Sc₅TaFe₃Cu₂O₁₇ in Cm, No. 8 / ML-hybrid DFT (HSE06) / high-frequency relative permittivity: 5.44
Cs₃TaSe₄ in Pnma, No. 62 / ML-DFT (r2SCAN) / r2SCAN-calculated ε_inf: 3.77
Mg2Zr5O12 in P-1 / ML-DFT (r2SCAN) / high-frequency relative permittivity: 4.36
KVO2(OH)2 in Fdd2 / ML-hybrid DFT (HSE06) / high-frequency relative permittivity: 2.57
ordered MgTe₀.₂Se₀.₆S₀.₂ in P1̄, No. 2 / ML-DFT (r2SCAN) / high-frequency relative permittivity: 5.79
ScCu2O4 in C2/c / ML-hybrid DFT (HSE06) / high-frequency relative permittivity: 6.53
KNbTe₂ in Cm, No. 8 / ML-r²SCAN and r²SCAN+rVV10 / high-frequency relative permittivity: 12.6
PtWO₄ in P1̄, No. 2 / ML-hybrid DFT (HSE06) / high-frequency relative permittivity: 5.93
CuNiSbS₃ in P2₁2₁2₁, No. 19 / ML-DFT (r2SCAN) / high-frequency relative permittivity: 17.9
Li₂Te₂ in Pbam, No. 55 / ML-HSEsol / high-frequency relative permittivity: 8.3
NaBaAgSiO₄ in I4̄, No. 82 / ML-DFT (r2SCAN) / r2SCAN-calculated ε_inf: 3.40
HfZrVO6 in C2/m / ML-HSE06, on the structure from r²SCAN / high-frequency relative permittivity: 4.65